Output of a DFT surrogate for possibly hypothetical materials.

compound	theory	remark	electron barrier [eV]
WS2 monolayer–amorphous Ca0.8Si0.2O1.2 interface	ML-r²SCAN with hybrid band edges	a learned potential made the glass; this method failed a lab check	3.15
SiGe–amorphous Al0.6La0.4O1.5 interface	ML-r²SCAN with hybrid band edges	a learned potential made the glass; this method failed a lab check	2.38
In2AsP–amorphous MgB interface	ML-r²SCAN with hybrid band edges	a learned potential made the glass; this method failed a lab check	1.76
amorphous Ta0.8Zr0.2O2.4 on GaN	ML-r²SCAN with hybrid band edges	a learned potential made the glass; this method failed a lab check	1.29
4H-SiC–amorphous Al0.8Ge0.2O1.6 interface	ML-r²SCAN with hybrid band edges	a learned potential made the glass; this method failed a lab check	0.63
GaN–amorphous Sr0.7Zr0.3O1.3 interface	ML-r²SCAN with hybrid band edges	a learned potential made the glass; this method failed a lab check	1.55
WSe2 monolayer–amorphous Nb0.7Ti0.3O2.35 interface	ML-r²SCAN with hybrid band edges	a learned potential made the glass; this method failed a lab check	-0.45
GaN–amorphous Zr0.9Si0.1O1.22N0.52 interface	ML-r²SCAN with hybrid band edges	a learned potential made the glass; this method failed a lab check	0.82
GaAs–amorphous BeTiO3 interface	ML-r²SCAN with hybrid band edges	a learned potential made the glass; this method failed a lab check	0.92
GaN–amorphous Zr0.2Ti0.8S2 interface	ML-r²SCAN with hybrid band edges	a learned potential made the glass; this method failed a lab check	0.59
SiGe–amorphous Al0.9Sn0.1O1.45 interface	ML-r²SCAN with hybrid band edges	a learned potential made the glass; this method failed a lab check	1.18
amorphous Ga0.9Hf0.1O1.13N0.28 on Ga2AsSb	ML-r²SCAN with hybrid band edges	a learned potential made the glass; this method failed a lab check	0.47